Machine-learning estimates, not calculations

crystal & space group & case & method & remark & transition level above valence band (+2/+1) [eV] \\
\hline
alpha-aluminum(III) oxide & R-3c, rhombohedral & Fe_Al–v_O & ML-HSE06 & shallow levels aren't counted & 2.54 \\
m-hafnium(IV) oxide & - & complex of Hf-site La and vanadium at an interstitial site & estimated HSE06 & shallow levels aren't counted & 2.64 \\
4H-carborundum & - & O_Si–Te_Si & surrogate HSE06 & shallow levels aren't counted & 1.95 \\
β-gallium sesquioxide & - & Sn_Ga–Mn_i & ML-estimated HSE06 & shallow levels aren't counted & 3.15 \\